compound, space group, theory, predicted band gap [eV]
Y3MnAl3Si2, P-62m, ML-r2SCAN meta-GGA, 0.0
CrIr3, P-6m2, ML-r2SCAN meta-GGA, 0.0